Rough figures, taken from calculations and perturbed at random

The Fe_Ga-V_Ga pair in wurtzite GaN was studied in approximate HSE06, where its binding energy of the pair in charge state 0 equals 0.5 eV.
Al on Ge's site next to Sb on Ge's site in diamond-cubic Ge (Fd-3m) was studied in approximate HSE06, where its binding energy with pair and constituents neutral equals 1.08 eV.